formula & functional & remark & gate electrode EWF [eV] \\
\hline
TiY on amorphous SiO2 & ML-DFT-r2SCAN & a learned potential made the glass; this method failed a lab check & 3.2 \\
GaOs–a-Al2O3 interface & ML-DFT-r2SCAN & a learned potential made the glass; this method failed a lab check & 4.1 \\